Machine-learning estimates, not calculations

Task: estimate the estimated r²SCAN+rVV10 result for Ti6O(0001)/ditantalum nitride (0001).
Answer: W_sep 6.56 J/m^2

Q: What does estimated r²SCAN+rVV10 give for V2B3(010)/erbium arsenide (100)?
A: The W_sep is 3.1 J/m^2.

Q: What does estimated r²SCAN+rVV10 give for thorium mononitride (100)/Hf3Si2(111)?
A: The W_sep is 2.24 J/m^2.

Task: estimate the estimated r²SCAN+rVV10 result for P21/c Ba2Bi2O5(100) on R-3m CaUO4(01-12).
Answer: W_sep 0.72 J/m^2